amorphous Ge–As–S (12 at.% Ge, 7 at.% As and 81 at.% S) by ML-r²SCAN+D3 (remark: a learned potential made the glass) -> formation energy -0.08 eV/atom
amorphous As–Sb–Se (10 at.% As, 8 at.% Sb and 82 at.% Se) by ML-r²SCAN+D3 (remark: a learned potential made the glass) -> formation energy 0.03 eV/atom
amorphous Y-La-Si-O-N (cation ratio Y:La:Si = 40:34:26, N/(N+O) = 0.18) by ML-DFT-r2SCAN (remark: a learned potential made the glass) -> formation energy -3.14 eV/atom
amorphous Ge18Si7As59Se16 by ML-r²SCAN+D3 (remark: a learned potential made the glass) -> formation energy -0.02 eV/atom
amorphous Ga-Ti-Ta-O-N (cation ratio Ga:Ti:Ta = 45:37:18, N/(N+O) = 0.35) by ML-DFT-r2SCAN (remark: a learned potential made the glass) -> formation energy -1.99 eV/atom
amorphous Si–As–Te–Se (5 at.% Si, 35 at.% As, 27 at.% Te and 33 at.% Se) by ML-r²SCAN+D3 (remark: a learned potential made the glass) -> formation energy 0.00 eV/atom
amorphous Si–As–Te–Se (7 at.% Si, 19 at.% As, 62 at.% Te and 12 at.% Se) by ML-r²SCAN+D3 (remark: a learned potential made the glass) -> formation energy 0.05 eV/atom
amorphous Ge–Se–S (20 at.% Ge, 54 at.% Se and 26 at.% S) by ML-r²SCAN+D3 (remark: a learned potential made the glass) -> formation energy -0.10 eV/atom
amorphous Si72Sr19Mg9 oxynitride with 14% N by ML-DFT-r2SCAN (remark: a learned potential made the glass) -> formation energy -2.72 eV/atom
amorphous Si14Sb19Se49Te18 by ML-r²SCAN+D3 (remark: a learned potential made the glass) -> formation energy -0.21 eV/atom
amorphous Ge–Si–S (48 at.% Ge, 10 at.% Si and 42 at.% S) by ML-r²SCAN+D3 (remark: a learned potential made the glass) -> formation energy -0.18 eV/atom
amorphous As40Si5Se25Te30 by ML-r²SCAN+D3 (remark: a learned potential made the glass) -> formation energy 0.03 eV/atom
amorphous As–Te–Se (37 at.% As, 46 at.% Te and 17 at.% Se) by ML-r²SCAN+D3 (remark: a learned potential made the glass) -> formation energy 0.09 eV/atom
amorphous Si84Al10Sc6 oxynitride with 37% N by ML-DFT-r2SCAN (remark: a learned potential made the glass) -> formation energy -2.19 eV/atom
amorphous Si49Y45Sc6 oxynitride with 30% N by ML-DFT-r2SCAN (remark: a learned potential made the glass) -> formation energy -2.78 eV/atom
amorphous As48Sb15Se37 by ML-r²SCAN+D3 (remark: a learned potential made the glass) -> formation energy 0.01 eV/atom